Output of a DFT surrogate

compound & symmetry & functional & atomization energy per atom [eV atom⁻¹] \\
\hline
BSF & Pm & ML-r2SCAN+rVV10 & 5.0 \\
Rb₂Pd₂Ir & R3̄m & ML-r2SCAN+rVV10 & 3.4 \\
Ti₂SnBi₂ & P6₃/mmc & ML-r2SCAN+rVV10 & 3.9 \\
YPt₂CuGa & I4̄m2 & ML-DFT (r2SCAN) & 5.3 \\
K₅NaCdSiF₁₂ & P1̄ & ML-DFT (r2SCAN) & 4.2 \\
Co₃ZnN & R3̄m & ML-DFT (r2SCAN) & 4.1 \\
La₄PdSn₃ & Pmm2 & ML-DFT (r2SCAN) & 4.5 \\
AgIn₂Bi & R3m & ML-r2SCAN+rVV10 & 2.7 \\
Sc₄In₉Ga₃Sn₈ & P2/m & ML-DFT (r2SCAN) & 3.2 \\
Rb4Tl3In8AsBr16 & C2 & ML-r2SCAN+rVV10 & 2.9 \\
ScZrGa₄ & F4̄3m & ML-DFT (r2SCAN) & 4.1 \\
NpTaS₅ & Pmma & ML-r2SCAN+rVV10 & 5.4 \\
ScSe & Cmcm & ML-r2SCAN+rVV10 & 5.2 \\
Fe₄SiON₂ & P6₃/mmc & ML-DFT (r2SCAN) & 4.8 \\
SrPd₂InSn & P2₁/m & ML-DFT (r2SCAN) & 3.9 \\
Mn₁₁CoGa₄ & P4̄3m & ML-DFT (r2SCAN) & 3.4 \\